Surrogate-model predictions for real and hypothetical materials (not calculations):

non-crystalline aluminum lanthanum silicon oxide (Al0.46La0.3Si0.24O1.62) by ML-r2SCAN with HSE06's shift (remark: a learned potential made the glass; this method failed a lab check) → estimated Eg (Tauc) 6.28 eV
non-crystalline Zn-P-O (cation ratio Zn:P = 93:7) by ML-r2SCAN with HSE06's shift (remark: a learned potential made the glass; this method failed a lab check) → estimated Eg (Tauc) 2.43 eV
amorphous Si96K4 oxide by ML-r2SCAN with HSE06's shift (remark: a learned potential made the glass; this method failed a lab check) → estimated Eg (Tauc) 7.81 eV
non-crystalline Se-Ge-Si (35 at.% Ge and 21 at.% Si, balance Se) by ML-r2SCAN with HSE06's shift (remark: a learned potential made the glass; this method failed a lab check) → estimated Eg (Tauc) 1.04 eV
non-crystalline Sn-In-Si-O (cation ratio Sn:In:Si = 79:11:10) by ML-r2SCAN with HSE06's shift (remark: a learned potential made the glass; this method failed a lab check) → estimated Eg (Tauc) 2.39 eV
non-crystalline silicon niobium lanthanum oxide (Si0.4Nb0.37La0.23O2.07) by ML-r2SCAN with HSE06's shift (remark: a learned potential made the glass; this method failed a lab check) → estimated Eg (Tauc) 4.63 eV
non-crystalline Si21.5B15.6O56N6.9 by ML-r2SCAN with HSE06's shift (remark: a learned potential made the glass; this method failed a lab check) → estimated Eg (Tauc) 6.24 eV
non-crystalline boron silicon aluminum oxide (B0.5Si0.43Al0.07O1.715) by ML-r2SCAN with HSE06's shift (remark: a learned potential made the glass; this method failed a lab check) → estimated Eg (Tauc) 7.96 eV
non-crystalline lanthanum titanium germanium oxide (La0.6Ti0.22Ge0.18O1.7) by ML-r2SCAN with HSE06's shift (remark: a learned potential made the glass; this method failed a lab check) → estimated Eg (Tauc) 4.78 eV
non-crystalline niobium zirconium oxide (Nb0.7Zr0.3O2.35) by ML-r2SCAN with HSE06's shift (remark: a learned potential made the glass; this method failed a lab check) → estimated Eg (Tauc) 4.24 eV
non-crystalline Si-Se-Sb (39 at.% Se and 18 at.% Sb, balance Si) by ML-r2SCAN with HSE06's shift (remark: a learned potential made the glass; this method failed a lab check) → estimated Eg (Tauc) 1.22 eV
non-crystalline Te3S2 by ML-r2SCAN with HSE06's shift (remark: a learned potential made the glass; this method failed a lab check) → estimated Eg (Tauc) 0.61 eV
amorphous Ge36Si22Te33Se9 by ML-r2SCAN with HSE06's shift (remark: a learned potential made the glass; this method failed a lab check) → estimated Eg (Tauc) 0.69 eV
non-crystalline yttrium boron silicon oxide (Y0.36B0.33Si0.31O1.655) by ML-r2SCAN with HSE06's shift (remark: a learned potential made the glass; this method failed a lab check) → estimated Eg (Tauc) 6.49 eV
amorphous Zr93K7 oxide by ML-r2SCAN with HSE06's shift (remark: a learned potential made the glass; this method failed a lab check) → estimated Eg (Tauc) 5.10 eV
amorphous La84As16 oxide by ML-r2SCAN with HSE06's shift (remark: a learned potential made the glass; this method failed a lab check) → estimated Eg (Tauc) 4.71 eV
amorphous Si52P25B23 oxide by ML-r2SCAN with HSE06's shift (remark: a learned potential made the glass; this method failed a lab check) → estimated Eg (Tauc) 7.83 eV
non-crystalline Zr18.9Al12.4Hf4.4Y4.4O35.9N23.9 by ML-r2SCAN with HSE06's shift (remark: a learned potential made the glass; this method failed a lab check) → estimated Eg (Tauc) 3.47 eV
amorphous Ge17S51Se32 by ML-r2SCAN with HSE06's shift (remark: a learned potential made the glass; this method failed a lab check) → estimated Eg (Tauc) 2.06 eV
non-crystalline Te-Sb-Si (32 at.% Sb and 29 at.% Si, balance Te) by ML-r2SCAN with HSE06's shift (remark: a learned potential made the glass; this method failed a lab check) → estimated Eg (Tauc) 0.68 eV
non-crystalline Al26.4B11.8La7.3O27.3N27.3 by ML-r2SCAN with HSE06's shift (remark: a learned potential made the glass; this method failed a lab check) → estimated Eg (Tauc) 4.43 eV
amorphous As54Te46 by ML-r2SCAN with HSE06's shift (remark: a learned potential made the glass; this method failed a lab check) → estimated Eg (Tauc) 0.68 eV
a-Al<sub>0.42</sub>Mg<sub>0.29</sub>Hf<sub>0.29</sub>O<sub>x</sub> by ML-r2SCAN with HSE06's shift (remark: a learned potential made the glass; this method failed a lab check) → estimated Eg (Tauc) 5.73 eV
non-crystalline Se-P-Sb-Al (11 at.% P, 9 at.% Sb and 7 at.% Al, balance Se) by ML-r2SCAN with HSE06's shift (remark: a learned potential made the glass; this method failed a lab check) → estimated Eg (Tauc) 1.44 eV
amorphous Si85La15 oxide by ML-r2SCAN with HSE06's shift (remark: a learned potential made the glass; this method failed a lab check) → estimated Eg (Tauc) 6.61 eV
non-crystalline silicon sodium oxide (Si0.71Na0.29O1.565) by ML-r2SCAN with HSE06's shift (remark: a learned potential made the glass; this method failed a lab check) → estimated Eg (Tauc) 6.11 eV
amorphous P61Hf37Te2 oxide by ML-r2SCAN with HSE06's shift (remark: a learned potential made the glass; this method failed a lab check) → estimated Eg (Tauc) 6.13 eV
non-crystalline Al-Ba-O (cation ratio Al:Ba = 92:8) by ML-r2SCAN with HSE06's shift (remark: a learned potential made the glass; this method failed a lab check) → estimated Eg (Tauc) 5.64 eV
amorphous Ni56Zr24Pb20 oxynitride with 49% N by ML-r2SCAN with HSE06's shift (remark: a learned potential made the glass; this method failed a lab check) → estimated Eg (Tauc) 2.55 eV
non-crystalline Ge-Te-Se-Sb (25 at.% Te, 25 at.% Se and 19 at.% Sb, balance Ge) by ML-r2SCAN with HSE06's shift (remark: a learned potential made the glass; this method failed a lab check) → estimated Eg (Tauc) 0.61 eV
amorphous silicon calcium oxynitride (Si<sub>0.69</sub>Ca<sub>0.31</sub>O<sub>1.25</sub>N<sub>0.293</sub>) by ML-r2SCAN with HSE06's shift (remark: a learned potential made the glass; this method failed a lab check) → estimated Eg (Tauc) 5.70 eV
non-crystalline Te-Si-Se (13 at.% Si and 13 at.% Se, balance Te) by ML-r2SCAN with HSE06's shift (remark: a learned potential made the glass; this method failed a lab check) → estimated Eg (Tauc) 0.71 eV